ML-r2SCAN+U predicts that orthorhombic Ba8Ni4O15 [Pmmm] has an E_f of -2.17 eV per atom.